{"compound": "tetragonal K3Ba4NaPa8O24(1 0 3) slab", "space_group": "I-4m2, tetragonal", "method": "ML-r²SCAN+rVV10", "surface energy γ [J m-2]": 1.1}
{"compound": "orthorhombic Zr14In2C5(0 0 1) slab", "space_group": "Pmmm, orthorhombic", "method": "ML-DFT (r2SCAN)", "surface energy γ [J m-2]": 1.8}
{"compound": "orthorhombic TiGe2Pt5(0 0 1) slab", "space_group": "Pmm2, orthorhombic", "method": "ML-DFT (r2SCAN)", "surface energy γ [J m-2]": 1.2}
{"compound": "tetragonal Hf2NbSi(2 1 0) slab", "space_group": "P42/n, tetragonal", "method": "ML-DFT (r2SCAN)", "surface energy γ [J m-2]": 2.3}
{"compound": "rhombohedral NaTaB3(10-14) slab", "space_group": "R-3m, rhombohedral", "method": "ML-r²SCAN+rVV10", "surface energy γ [J m-2]": 1.8}
{"compound": "monoclinic GdAl23ZrGe5O48(1 2 -1) slab", "space_group": "Pm, monoclinic", "method": "ML-DFT (r2SCAN)", "surface energy γ [J m-2]": 1.4}
{"compound": "Th3B2C3", "space_group": "P2/m", "system": "(011) surface", "method": "ML-DFT (r2SCAN)", "surface energy γ [J m-2]": 1.4}
{"compound": "Pu4U4Al2InTc", "space_group": "Pmm2", "system": "(110) surface", "method": "ML-r²SCAN+rVV10", "surface energy γ [J m-2]": 1.6}